In place of calculations or measurements, all entries below give a machine-learned model's estimate of what the named method would yield. Some random noise has been added.

ML-predicted HSE06 puts the defect-pair binding energy for the Sc interstitial and a single Nb atom replacing Si on neighbouring sites in silicon (remark: all defects neutral) at about 1.9 eV.
Evaluating the pair binding energy (energy of the isolated neutral defects minus that of the neutral pair) for the Hf_i defect in the first coordination shell of Cr on the Ge sublattice in SiGe, ordered as zinc blende (the real alloy is random) with ML-predicted HSE06 gives 2.7 eV.
Question: For the first-neighbour pair formed by an interstitial Cu atom and the Na-on-Ge substitution in Ge, what is the binding energy (drop in energy from two distant neutral defects to one neutral pair) in ML-predicted HSE06? Answer: about 2.2 eV.
System: a pair of adjacent defects in SiGe, ordered as zinc blende (the real alloy is random) comprising Sn occupying one Si site and a single Br atom replacing Ge; functional: ML-predicted HSE06; binding energy (drop in energy from two distant neutral defects to one neutral pair): about 0.8 eV.
For reference, the ML-predicted HSE06 interstitial-to-cluster binding energy for S at an interstitial site trapped by the Te4V cluster in germanium (remark: all defects neutral) is 0.7 eV.
The table lists the ML-predicted HSE06 binding energy (separated minus paired, all defects neutral) for Na substituting for Ge and an extra Pd atom between lattice sites side by side in germanium as about 2.5 eV.
Modelling a vacancy with one Zn and three Bi on neighbouring lattice sites in silicon with ML-predicted HSE06, one finds that the vacancy-dopant cluster binding energy (amount by which the neutral cluster lies below all its isolated neutral parts) is about 7.4 eV.
Entry for a monovacancy with four Te substituted in its first shell in germanium with the Ti interstitial attached (remark: all defects neutral): ML-predicted HSE06 interstitial-to-cluster binding energy = 0.67 eV.
The binding energy (energy released when two neutral defects form a neutral pair) obtained with ML-predicted HSE06 for the first-neighbour pair formed by Sr occupying one Ge site and one Au atom in an interstitial position in SiGe is 2.7 eV.
Entry for an interstitial Mo atom trapped by the N4V complex in silicon: ML-predicted HSE06 interstitial trapping energy (energy before capture minus energy after, neutral charge states throughout) = about 0.2 eV.
Applied to Ag at an interstitial site trapped by a vacant site bordered by two P in substitutional positions in Ge (remark: all defects neutral), ML-predicted HSE06 gives the stepwise interstitial binding energy as 3.9 eV.
If you need the binding energy (neutral pair relative to its separate neutral parts, positive if bound) for a pair of adjacent defects in silicon comprising Re substituting for Si and the In-on-Si substitution, ML-predicted HSE06 gives about -0.2 eV.
Here the binding energy (separated minus paired, all defects neutral) for an interstitial Al atom and the Br-on-Ge substitution on neighbouring sites in SiGe (F-43m) is given by ML-predicted HSE06 as 2.8 eV.
The table lists the ML-predicted HSE06 binding energy (energy released when two neutral defects form a neutral pair) for Ti on the Si sublattice and a single Fe interstitial in adjacent positions in the silicon lattice as 1.7 eV.
The predicted pair dissociation energy (energy needed to split the neutral pair into isolated neutral defects) for the 1NN complex of an interstitial B atom with Ga on the Si sublattice in Si, using ML-predicted HSE06, is 1.4 eV.
Estimated neutral binding energy (referenced to the two isolated neutral defects, positive if pairing is favoured) for substitutional vanadium immediately neighbouring the Ba-on-Ge substitution in Ge (ML-predicted HSE06): about 2.3 eV.
